Estimates from a network trained on simulations for known or invented materials:

When N1 Ni15 Sc4 (P4/mmm, #123) is calculated with ML-DFT (r2SCAN), the plasma frequency ωp is 2.50 eV. We ran ML-DFT (r2SCAN) on Fe1 Mn1 Ni4 Rh2 (P4/mmm, #123) and found that its plasma frequency ωp is 5.22 eV. When Ag1 Ge1 Pd6 Y2 (P4/mmm, #123) is calculated with ML-DFT (r2SCAN), the plasma frequency ωp is 3.80 eV. We ran ML-DFT (r2SCAN) on Cu2 Mg1 Y7 (P4/mbm, #127) and found that its plasma frequency ωp is 1.66 eV. We ran ML-DFT (r2SCAN) on Au1 La12 Pd13 Zn3 (R3m, #160) and found that its plasma frequency ωp is 2.29 eV. When Ga3 Hf3 Mo1 Rh8 Zn1 (P4/mmm, #123) is calculated with ML-DFT (r2SCAN), the plasma frequency ωp is 3.14 eV. We ran ML-DFT (r2SCAN) on B1 Bi1 Ni1 (C2/m, #12) and found that its Drude plasma frequency calculated with r2SCAN is 4.80 eV. When Ru4 Sb3 Sr2 Zr1 (C222₁, #20) is calculated with ML-DFT (r2SCAN), the plasma frequency ωp is 2.28 eV. We ran ML-r2SCAN, from the Fermi surface on Sr2AlIrC7 (R3m) and found that its ⟨ħω_p⟩ is 1.58 eV. We ran ML-DFT (r2SCAN) on SrY2SiSn (I4mm) and found that its plasma frequency ωp is 1.38 eV. When LaNiAg (P-6m2) is calculated with ML-DFT (r2SCAN), the plasma frequency ωp is 3.83 eV. When La2 Mg1 Pd4 Si3 (P4̄m2, #115) is calculated with ML-DFT (r2SCAN), the plasma frequency ωp is 3.93 eV. When Ca1 Sr4 Zn2 (Cmmm, #65) is calculated with ML-DFT (r2SCAN), the plasma frequency ωp is 3.03 eV. We ran ML-DFT (r2SCAN) on Au8 Cu15 Ir1 Ni14 (P3̄m1, #164) and found that its plasma frequency ωp is 4.39 eV. We ran ML-DFT (r2SCAN) on Al1 Mo3 O6 (P6̄2m, #189) and found that its plasma frequency ωp is 1.95 eV. We ran ML-DFT (r2SCAN) on Ag1 Al2 Ca1 Cu2 (Cmmm, #65) and found that its plasma frequency ωp is 5.66 eV.